Rough figures, taken from calculations and perturbed at random.

We consider a Si–Cd defect pair (SiGa–CdGa) in zinc-blende GaP, for which the approximate HSE06 hybrid DFT binding energy (positive if they attract) (between neutral defects) is 2.8 eV.
For the binding energy (positive if they attract) (between neutral defects) of a vacancy–P defect pair (VGe–PSi) in zinc-blende Si0.5Ge0.5 (ordered alloy) (remark: P_Si–v_Ge(0) can rearrange into a lower defect; P_Si(+1) can rearrange into a lower defect; v_Ge(0) can rearrange into a lower defect), approximate HSE06 hybrid DFT yields about 1.5 eV.
For the binding energy (positive if they attract) (between neutral defects) for a W–N defect pair (WIn–NO) in InGaZnO4 (P2/m, ordered alloy), the approximate HSE06 hybrid DFT value is about 1.67 eV.
Checked the approximate HSE06 hybrid DFT binding energy (positive if they attract) (between neutral defects) for C on Si's site next to N on O's site in alpha-quartz SiO2 (P3221) and got about 1.01 eV.
